# Surrogate-model predictions for real and hypothetical materials

Sc3Ru3Ge2P (space group P-62m), (10-12) surface by ML-RPBE -> RPBE Ead(CO) -2.06 eV
GaRu3Y4 (space group P4/mmm), (114) surface by ML-DFT (r2SCAN) -> Ead of H using r²SCAN -1.21 eV
Sc4Mg3Zn (space group P4/mmm), (110) surface by ML-DFT (r2SCAN) -> Ead of H using r²SCAN -1.14 eV
NiSr8Ba2 (space group P-1), (010) surface by ML-DFT (r2SCAN) -> Ead of H using r²SCAN -0.78 eV
Ba4Si2NiAg2Au (space group Pmc2_1), (110) surface by ML-RPBE -> adsorption energy of atomic oxygen at the GGA-RPBE level -1.47 eV
Zr7Ca2O16 (space group R-3), (01-12) surface by ML-RPBE -> adsorption energy of atomic sulfur at the GGA-RPBE level 0.47 eV
SnNi2Sb2 (space group P6_3/mmc), (11-24) surface by ML-DFT (r2SCAN) -> Ead of N using r²SCAN 1.22 eV
BaSnO3 (space group Pnma), (013) surface by an ML model of the study of adsorption in HSE06 (starting from r2SCAN's structures) -> HSE06 adsorption energy of H -0.68 eV
NiAl2O4 (space group P21), (10-1) surface by ML-RPBE -> adsorption energy of atomic oxygen at the GGA-RPBE level 2.39 eV
In4Ba5 (space group C2/m), (22-1) surface by an ML model of the study of adsorption in HSE06+D4 (starting from r2SCAN's structures) -> adsorption energy E_ads of CH3 calculated using HSE06 with the D4 dispersion correction 0.19 eV
Ta3TiCu3O11 (space group R-3c), (11-20) surface by an ML model of the study of adsorption in HSE06+D4 (starting from r2SCAN's structures) -> H* adsorption energy ΔE_ads (hybrid DFT, HSE06+D4) 0.03 eV
TiLaClF6 (space group P6_3/mmc), (10-11) surface by an ML model of the study of adsorption in HSE06 (starting from r2SCAN's structures) -> HSE06 adsorption energy of S 1.01 eV
PGaSe (space group C2/m), (100) surface by an ML model of the study of adsorption in HSE06+D4 (starting from r2SCAN+rVV10's structures) -> H* adsorption energy ΔE_ads (hybrid DFT, HSE06+D4) 1.13 eV
YP5 (space group P21/m), (001) surface by ML-DFT (r2SCAN) -> Ead of H using r²SCAN 0.35 eV
TaNb3P12 (space group Pm), (100) surface by ML-RPBE -> adsorption energy of atomic hydrogen at the GGA-RPBE level -0.20 eV
Bi2SnSr (space group P4/nmm), (101) surface by an ML model of the study of adsorption in HSE06 (starting from r2SCAN's structures) -> ΔE_ads(H2O) at the HSE06 level -0.54 eV
Zr3Li2O7 (space group P2_1/m), (001) surface by ML-RPBE -> adsorption energy of atomic hydrogen at the GGA-RPBE level 1.36 eV
Ni3Si4 (space group C2/m), (001) surface by ML-RPBE -> RPBE Ead(OH) -0.77 eV
Al2InTe3 (space group C2/m), (20-1) surface by ML-RPBE -> adsorption energy of atomic hydrogen at the GGA-RPBE level 1.29 eV
AlAgNa2Br6 (space group R-3), (10-11) surface by ML-RPBE -> adsorption energy of atomic sulfur at the GGA-RPBE level 0.92 eV
Rh2Y2Sb (space group Immm), (110) surface by an ML model of the study of adsorption in HSE06 (starting from r2SCAN's structures) -> ΔE_ads(OH) at the HSE06 level -1.58 eV
SnZn2Li9 (space group Aea2), (100) surface by an ML model of the study of adsorption in HSE06+D4 (starting from r2SCAN+rVV10's structures) -> S* adsorption energy ΔE_ads (hybrid DFT, HSE06+D4) -2.98 eV
RhNiThSi2 (space group P4/nmm), (112) surface by ML-DFT (r2SCAN) -> DFT-r2SCAN CH3 adsorption energy 0.16 eV
Ga2VNiZr (space group P4/nmm), (001) surface by ML-RPBE -> adsorption energy of atomic sulfur at the GGA-RPBE level -2.51 eV
indium molybdate (space group Pbcn), (010) surface by ML-RPBE -> adsorption energy of atomic oxygen at the GGA-RPBE level 3.43 eV
HfZr5C5 (space group C2/m), (010) surface by ML-RPBE -> RPBE Ead(CO) -3.11 eV
AlZnAsSe (space group R3m), (11-20) surface by an ML model of the study of adsorption in HSE06+D4 (starting from r2SCAN's structures) -> adsorption energy E_ads of CO calculated using HSE06 with the D4 dispersion correction -0.60 eV
Cu2WV (space group P-1), (10-1) surface by ML-DFT (r2SCAN) -> Ead of H using r²SCAN -0.77 eV
Mg5TeSe3S (space group R3m), (11-20) surface by an ML model of the study of adsorption in HSE06 (starting from r2SCAN+rVV10's structures) -> HSE06 adsorption energy of H 1.20 eV
Zn5Si (space group C2/m), (20-1) surface by ML-RPBE -> adsorption energy of atomic oxygen at the GGA-RPBE level 0.13 eV
Pt2Rh (space group P6_222), (0001) surface by ML-RPBE -> RPBE Ead(OH) 0.73 eV
V5Te8 (space group C2/m), (11-1) surface by ML-BEEF-vdW, on RPBE's structures -> OH adsorption energy (BEEF-vdW) -0.27 eV